Machine-learning estimates, not calculations

With surrogate HSE06, we obtain for a La_Sr-C_O pair in antiferrodistortive SrTiO3 a binding energy (positive if bound) for (C_O–La_Sr)⁷⁺ formed from C_O⁶⁺ + La_Sr⁺ of -0.14 eV.
With estimated HSE06, we obtain for a Li_i-C_O pair in cubic Y2O3 a binding energy (positive if bound) for (C_O–Li_i)⁰ formed from C_O⁻ + Li_i⁺ of 0.71 eV.
Calculations on a Ga_i-Li_Ga pair in beta-Ga2O3 (space group C2/m) with ML-HSE06 yield a binding energy (positive if bound) for (Li_Ga–Ga_i)⁺ formed from Li_Ga²⁻ + Ga_i³⁺ of 4.16 eV.
Calculations on an O_i-Mn_Zr pair in monoclinic HfZrO4 (space group Pc) (ordered alloy) with ML-estimated HSE06 yield a binding energy (positive if bound) for (Mn_Zr–O_i)⁻ formed from Mn_Zr⁻ + O_i⁰ of 0.55 eV.